Output of a DFT surrogate for materials that may not exist (not first-principles results).

When FeCa<sub>2</sub>H<sub>6</sub> (space group Fm-3m, #225) is calculated with ML-r2SCAN, the B<sub>0</sub> is 63 GPa.
When CuRh<sub>2</sub>Hf (space group P4/mmm, #123) is calculated with ML-r2SCAN, the plasma energy is 4.44 eV.
We ran ML-r²SCAN+rVV10 on SrSnO<sub>3</sub>(001) (orthorhombic perovskite structure) with a Zn(0001) overlayer (remark: this method failed a lab check) and found that its reversible work per unit area to separate the interface into two free surfaces is 0.93 J/m2.
When YBaRbTeO<sub>6</sub> (space group P4<sub>2</sub>/mmc, #131) is calculated with ML-r2SCAN, the average lattice thermal conductivity κ<sub>L</sub> at 300 K without isotope scattering (Boltzmann transport equation, r2SCAN) is 4.7 W m-1 K-1.